Machine-learning estimates

ML-r2SCAN meta-GGA run on Sr2Pt2Ga in C2/c finished: predicted E_g (with SOC) = 0.00 eV
ML-r2SCAN meta-GGA run on triclinic CaMgZn2In2 in P1, #1 finished: predicted E_g (with SOC) = 0.00 eV
ML-HSE06 hybrid DFT run on tetragonal Ba9Al2In4S6O12 in I4/mmm, #139 finished: predicted E_g (with SOC) = 2.40 eV
ML-r2SCAN meta-GGA run on tetragonal YTi3Pt2 in P42/nmc, #137 finished: predicted E_g (with SOC) = 0.00 eV